crystal; space group; case; theory; work function [eV]
Al6Mn6Sc (011) surface; Imm2, orthorhombic; -; ML-DFT (r2SCAN); 4.1
Ni3Ru4B3 (21-30) surface; P6_3mc, hexagonal; -; ML-DFT (r2SCAN); 4.7
NiAuSb; F-43m; (110) surface; ML-DFT (r2SCAN); 4.8
PtTe (10-10) surface; P6_3/mmc, hexagonal; -; ML-DFT (r2SCAN); 4.8
ZnAl5Sb2 (100) surface; I4/mcm, tetragonal; -; ML-DFT (r2SCAN); 4.3
NbAuS2 (10-13) surface; P6_3/mmc, hexagonal; -; ML-DFT (r2SCAN); 5.0
InMn8La3N7 (100) surface; P-1, triclinic; -; ML-DFT (r2SCAN); 3.2
PbRh2Mg (120) surface; Pmma, orthorhombic; -; ML-DFT (r2SCAN); 4.2
WFe3Pd2; P4/mmm; (101) surface; ML-DFT (r2SCAN); 4.3
BeMg3Sb2 (21-30) surface; P6_3/mmc, hexagonal; -; ML-DFT (r2SCAN); 3.8
Hf8Ti4Si3Ni3; Fdd2; (311) surface; ML-DFT (r2SCAN); 3.8
Fe3Sc2Lu2Y18As10 (11-20) surface; P-62m, hexagonal; -; ML-DFT (r2SCAN); 3.1